ML-r²SCAN with hybrid band edges gives amorphous La0.6Ca0.4O1.3 on InP (remark: a learned potential made the glass; this method failed a lab check) a conduction band offset (La0.6Ca0.4O1.3 relative to InP) of 2.33 eV.